{"formula": "Ge0.5Si0.5–Ge0.90625Si0.09375 heterointerface, strained to Ge (001)", "xc": "ML-HSE06 with spin–orbit coupling", "remark": "this method failed a lab check", "hole barrier from the first layer into the second [eV]": -0.23}
{"formula": "Fe2As4O13", "sg": "C2, no. 5", "xc": "ML-r2SCAN+U", "hole mass [m_e]": 7.9}
{"formula": "Y3InSe6", "sg": "P21/m", "case": "(10-1) surface", "xc": "ML-r2SCAN meta-GGA", "ionization potential [eV]": 5.69}
{"formula": "Y3Ge", "sg": "Pm-3m, no. 221", "case": "Y diffusion via vacancies, path: the easiest", "xc": "ML-r2SCAN on a learned potential's paths", "migration barrier [eV]": 0.53}
{"formula": "Mn in Co at 700 K", "xc": "ML-r2SCAN meta-GGA", "free energy of segregation to grain boundaries [eV]": -0.25}
{"formula": "PrCuBO4", "sg": "Fd-3m, no. 227", "xc": "ML-r2SCAN meta-GGA", "electronic permittivity": 4.85}
{"formula": "hexagonal LaCu2 (10-11) on a hexagonal ZnTe (10-10) [4H polytype] substrate", "xc": "ML-r2SCAN+rVV10", "remark": "this method failed a lab check", "work of separation [J/m²]": 1.34}
{"formula": "SrZn2V2O8", "sg": "P-3, no. 147", "xc": "ML-r2SCAN meta-GGA", "hole mass [m_e]": 6.8}